Estimated by a model fitted to DFT

Calculations on hexagonal ScTe(10-10) grown on hexagonal Hf5Ge3(0001) with surrogate r2SCAN+rVV10 yield a work per unit area to separate the interface into two free surfaces of 1.43 J m-2.

With surrogate r2SCAN+rVV10, we obtain for trigonal TiSe2(0001) grown on orthorhombic V3B4(001) a work per unit area to separate the interface into two free surfaces of 2.26 J m-2.

Calculations on Ce(001) on B-ended ZrB2(0001) (aluminium diboride structure) with surrogate r2SCAN+rVV10 (remark: this method has passed no lab check, and failed one on pairs that react) yield a reversible work per unit area to separate the interface into two free surfaces of 5.17 J m-2.

Calculations on I4/mmm TaNi2(112) on Pnma PdSi(011) with surrogate r2SCAN+rVV10 yield a work per unit area to separate the interface into two free surfaces of 4 J m-2.